Predictions of a model fitted to DFT:

We ran ML-r2SCAN+rVV10 on amorphous Cr57Al22Na13Ti8 oxide (remark: a learned potential made the glass) and found that its mean cation coordination number is 4.91.
We ran ML-r2SCAN+U on Rb2NaCrF6 (space group Fm-3m) and found that its vt is 2.71 km/s.